Estimates for ideal, clean interfaces

Crystal; Theory; Work of separation [J/m^2]
P4/mmm FePt(101) on Pm-3m TbZn(100); ML-predicted r2SCAN+rVV10; 3.8